Within ML-r²SCAN, BaIrCr11 (C2/m) is found to have a plasma frequency of 1.50 eV.
BiSnTe3 (R3m) was studied in ML-r²SCAN+rVV10, where its plasma frequency equals 3.13 eV.